{"compound": "AlAs8In7", "space_group": "#216", "system": "H_i center", "method": "an ML model of the study of a defect (r2SCAN+rVV10, against HSE06's band edges)", "remark": "further charges may be stable", "E_form (mid-gap Fermi level, growth conditions favoring the defect) [eV]": 1.59}
{"compound": "trigonal caesium bismuth bromide", "system": "Cl_Br center, growth conditions most conducive to defect formation", "method": "ML-r2SCAN+rVV10 with HSE06 band edges", "remark": "further charges may be stable", "E_form (EF at midgap) [eV]": 0.17}
{"compound": "O3SrZn2", "space_group": "#71", "system": "H_i center", "method": "an ML model of the study of a defect (r2SCAN, against HSE06's band edges)", "remark": "further charges may be stable", "E_form (mid-gap Fermi level, growth conditions favoring the defect) [eV]": 0.66}
{"compound": "Fr3NbF8", "space_group": "I-42m", "system": "interstitial Fr, in the growth that favours it most", "method": "ML-r2SCAN with HSE06 band edges", "remark": "further charges may be stable", "E_form (EF at midgap) [eV]": -0.43}
{"compound": "AgGaMg2Te4", "space_group": "#121", "system": "H_i center", "method": "an ML model of the study of a defect (r2SCAN+rVV10, against HSE06's band edges)", "remark": "further charges may be stable", "E_form (mid-gap Fermi level, growth conditions favoring the defect) [eV]": 1.86}
{"compound": "LiBeAl2Sb3", "space_group": "P63", "system": "Be on Al's site, in the growth that favours it most", "method": "ML-r2SCAN+rVV10 with HSE06 band edges", "remark": "further charges may be stable", "E_form (EF at midgap) [eV]": -0.14}
{"compound": "AlCu2InS3Se", "space_group": "#1", "system": "Ni_In center", "method": "an ML model of the study of a defect (r2SCAN, against HSE06's band edges)", "remark": "further charges may be stable", "E_form (mid-gap Fermi level, growth conditions favoring the defect) [eV]": 0.30}
{"compound": "CO4Th3", "space_group": "#166", "system": "C_i center, growth conditions most conducive to defect formation", "method": "ML-r2SCAN with HSE06 band edges", "remark": "further charges may be stable", "E_form (EF at midgap) [eV]": 2.77}
{"compound": "Mg4Se5Zn", "space_group": "#160", "system": "Au_Zn center", "method": "an ML model of the study of a defect (r2SCAN+rVV10, against HSE06's band edges, with one trapped carrier's self-interaction removed)", "remark": "further charges may be stable", "E_form (mid-gap Fermi level, growth conditions favoring the defect) [eV]": 0.83}
{"compound": "Ba2CaO3", "space_group": "P-3m1", "system": "interstitial H", "method": "an ML model of the study of a defect (r2SCAN, against HSE06's band edges)", "remark": "further charges may be stable", "E_form (mid-gap Fermi level, growth conditions favoring the defect) [eV]": 0.26}
{"compound": "Bi3Ga5O12", "space_group": "#230", "system": "Bi_i center, growth conditions most conducive to defect formation", "method": "ML-r2SCAN with HSE06 band edges", "remark": "further charges may be stable", "E_form (EF at midgap) [eV]": 6.02}
{"compound": "SnO", "space_group": "Pmn21", "system": "Tl on Sn's site", "method": "an ML model of the study of a defect (r2SCAN+rVV10, against HSE06's band edges)", "remark": "further charges may be stable", "E_form (mid-gap Fermi level, growth conditions favoring the defect) [eV]": 0.50}
{"compound": "PaTaO5", "space_group": "C2/c", "system": "interstitial H", "method": "an ML model of the study of a defect (r2SCAN, against HSE06's band edges, with one trapped carrier's self-interaction removed)", "remark": "further charges may be stable", "E_form (mid-gap Fermi level, growth conditions favoring the defect) [eV]": -0.04}
{"compound": "CdZnGe2As4", "space_group": "I-4", "system": "Ge on Zn's site, in the growth that favours it most", "method": "ML-r2SCAN with HSE06 band edges", "remark": "further charges may be stable", "E_form (EF at midgap) [eV]": 0.75}
{"compound": "KBiP2S7", "space_group": "P21/c", "system": "interstitial P, in the growth that favours it most", "method": "ML-r2SCAN with HSE06 band edges", "remark": "further charges may be stable", "E_form (EF at midgap) [eV]": 1.78}
{"compound": "Ca4HfO8Zn2", "space_group": "#146", "system": "V_Ca center, growth conditions most conducive to defect formation", "method": "ML-r2SCAN with HSE06 band edges", "remark": "further charges may be stable", "E_form (EF at midgap) [eV]": 0.66}
{"compound": "Na4SSe4W", "space_group": "#129", "system": "P_S center, growth conditions most conducive to defect formation", "method": "ML-r2SCAN with HSE06 band edges", "remark": "further charges may be stable", "E_form (EF at midgap) [eV]": 1.52}
{"compound": "Ba3NSb", "space_group": "#194", "system": "Y_Ba center, growth conditions most conducive to defect formation", "method": "ML-r2SCAN+rVV10 with HSE06 band edges", "remark": "further charges may be stable", "E_form (EF at midgap) [eV]": 0.55}
{"compound": "Al2CaLa2O9Ti", "space_group": "#158", "system": "H_i center", "method": "an ML model of the study of a defect (r2SCAN, against HSE06's band edges)", "remark": "further charges may be stable", "E_form (mid-gap Fermi level, growth conditions favoring the defect) [eV]": 1.09}
{"compound": "Au6K4S5", "space_group": "#190", "system": "S_i center, growth conditions most conducive to defect formation", "method": "ML-r2SCAN with HSE06 band edges", "remark": "further charges may be stable", "E_form (EF at midgap) [eV]": 0.88}
{"compound": "B2BiFO4", "space_group": "#145", "system": "Be_B center, growth conditions most conducive to defect formation", "method": "ML-r2SCAN with HSE06 band edges", "remark": "further charges may be stable", "E_form (EF at midgap) [eV]": -0.23}
{"compound": "rocksalt cadmium monoxide", "system": "F_O center, growth conditions most conducive to defect formation", "method": "ML-r2SCAN with HSE06 band edges", "remark": "further charges may be stable", "E_form (EF at midgap) [eV]": -1.34}
{"compound": "O6Sc2W", "space_group": "#150", "system": "Br_i center", "method": "an ML model of the study of a defect (r2SCAN, against HSE06's band edges)", "remark": "further charges may be stable", "E_form (mid-gap Fermi level, growth conditions favoring the defect) [eV]": 5.35}
{"compound": "As2GaTl", "space_group": "#122", "system": "As_i center, growth conditions most conducive to defect formation", "method": "ML-r2SCAN+rVV10 with HSE06 band edges", "remark": "further charges may be stable", "E_form (EF at midgap) [eV]": 2.34}
{"compound": "Bi2SiO5", "space_group": "Cmc21", "system": "Th on O's site, in the growth that favours it most", "method": "ML-r2SCAN with HSE06 band edges", "remark": "further charges may be stable", "E_form (EF at midgap) [eV]": 4.99}
{"compound": "gallium(I) iodide (GaI)", "space_group": "#63", "system": "C_i center", "method": "an ML model of the study of a defect (r2SCAN, against HSE06's band edges)", "remark": "further charges may be stable", "E_form (mid-gap Fermi level, growth conditions favoring the defect) [eV]": 3.38}
{"compound": "CdGaSbTe", "space_group": "#31", "system": "V_Te center, growth conditions most conducive to defect formation", "method": "ML-r2SCAN+rVV10 with HSE06 band edges", "remark": "further charges may be stable", "E_form (EF at midgap) [eV]": 1.56}
{"compound": "stillwellite-type BLaO5Si", "space_group": "#144", "system": "Mg_La center, growth conditions most conducive to defect formation", "method": "ML-r2SCAN with HSE06 band edges", "remark": "further charges may be stable", "E_form (EF at midgap) [eV]": 0.88}
{"compound": "strontium yttrate (SrY2O4)", "space_group": "#227", "system": "Sr_Y center", "method": "an ML model of the study of a defect (r2SCAN, against HSE06's band edges, with one trapped carrier's self-interaction removed)", "remark": "further charges may be stable", "E_form (mid-gap Fermi level, growth conditions favoring the defect) [eV]": -0.05}
{"compound": "Hf3TiO8", "space_group": "I-42m", "system": "interstitial K", "method": "an ML model of the study of a defect (r2SCAN, against HSE06's band edges)", "remark": "further charges may be stable", "E_form (mid-gap Fermi level, growth conditions favoring the defect) [eV]": 6.05}
{"compound": "SSeZn2", "space_group": "#156", "system": "S_i center, growth conditions most conducive to defect formation", "method": "ML-r2SCAN+rVV10 with HSE06 band edges", "remark": "further charges may be stable", "E_form (EF at midgap) [eV]": 2.12}
{"compound": "Ga6Fe2B6MoO24", "space_group": "Pmmm", "system": "N on O's site, in the growth that favours it most", "method": "ML-r2SCAN with HSE06 band edges", "remark": "further charges may be stable", "E_form (EF at midgap) [eV]": 3.38}